CoTe$_7$As$_8$S$_2$ in P-4 / ML-r2SCAN+D4 / estimated band gap: 0.36 eV
a-Ge$_{31}$Te$_{16}$Se$_{53}$ / ML-DFT-HSE06 (remark: a learned potential made the glass) / estimated gap without tail states: 1.90 eV
Hf$_3$SnO$_8$ in P-43m / ML-r2SCAN+rVV10 / bulk modulus: 232 GPa
Rh(110)–monolayer ZrS$_2$ interface / ML-r2SCAN+rVV10 / unrelaxed work of separation: 2.37 J/m²